Surrogate-model predictions

hexagonal Zr5Si3 (0001)/hexagonal Hf5Ge3 (0001) | ML-r2SCAN+rVV10 | work of separation: 4.47 J/m²
cubic BP (100)/cubic CdSe (100) | ML-r2SCAN+rVV10 | work of separation: 2.04 J/m²
hexagonal Nb2GaC (0001)/trigonal Ge2Sb2Te5 (0001) | ML-r2SCAN+rVV10 (remark: this method failed a lab check: work of separation) | work of separation: 2.5 J/m²
hexagonal Hf5Si3 (0001)/trigonal CaMg2Sb2 (0001) | ML-r2SCAN+rVV10 (remark: this method failed a lab check: work of separation) | work of separation: 2.47 J/m²
fcc Au (100)/orthorhombic Sr3P4 (100) | ML-r2SCAN+rVV10 (remark: this method failed a lab check: work of separation) | work of separation: 1.81 J/m²
cubic MgAg (111)/cubic CaO (100) | ML-r2SCAN+rVV10 (remark: this method failed a lab check: work of separation) | work of separation: 0.84 J/m²
hexagonal Nb3Te4 (10-10)/B2 YAg (100) | ML-r2SCAN+rVV10 | work of separation: 2.16 J/m²
fcc Cu (110)/C40 TaGe2 (10-11) | ML-r2SCAN+rVV10 | work of separation: 2.93 J/m²
tetragonal BaNb4O6 (001)/fcc Ag (111) | ML-r2SCAN+rVV10 | work of separation: 1.14 J/m²
cubic Ir (111)/trigonal GaPO4 (10-10) | ML-r2SCAN+rVV10 (remark: this method failed a lab check: work of separation) | work of separation: 0.83 J/m²
tetragonal TiAl3 (001)/A15 Cr3Si (110) | ML-r2SCAN+rVV10 | work of separation: 4.41 J/m²
hexagonal Ti (10-10)/cubic Ba3SnO (111) | ML-r2SCAN+rVV10 | work of separation: 2.25 J/m²
I41/amd HfSiO4(100) on P-3m1 MgAl2C2(0001) | ML-r2SCAN+rVV10 | work of separation: 1.27 J/m²
Pm-3m HoMg(100) on P63mc Ru7B3(10-10) | ML-r2SCAN+rVV10 | work of separation: 4.35 J/m²
cubic LaH2 (111)/cubic Mo3Ge (111) | ML-r2SCAN+rVV10 | work of separation: 2.74 J/m²
hexagonal TaSi2 (10-10)/L12 NbRh3 (110) | ML-r2SCAN+rVV10 | work of separation: 5.33 J/m²